Surrogate-model predictions for materials that may not exist (not calculations).

Calculations on a CaTiO3/LaAlO3 heterostructure, (001) orientation, at the in-plane lattice constant of KNbO3 with an ML model of a dielectric-dependent hybrid + spin-orbit coupling (remark: this method failed a lab check) yield a barrier height for electrons going from the first layer to the second layer of 1.5 eV.
With an ML model of a dielectric-dependent hybrid + spin-orbit coupling, we obtain for an AgTa0.5Nb0.5O3/PbGeO3 heterostructure, (001) orientation, at the in-plane lattice constant of SrSnO3 (remark: this method failed a lab check) a barrier height for electrons going from the first layer to the second layer of -1.6 eV.
With an ML model of a dielectric-dependent hybrid + spin-orbit coupling, we obtain for a BaSnO3/LaScO3 heterostructure, (001) orientation, at the in-plane lattice constant of BaTiO3 (remark: this method failed a lab check) a barrier height for electrons going from the first layer to the second layer of 3.3 eV.
With an ML model of a dielectric-dependent hybrid + spin-orbit coupling, we obtain for a β-(Al0.625Ga0.375)2O3/β-Al0.75In0.25GaO3 heterostructure, (001) orientation, at the in-plane lattice constant of β-Al1.25In0.5Ga0.25O3 (remark: this method failed a lab check) a barrier height for electrons going from the first layer to the second layer of -0.6 eV.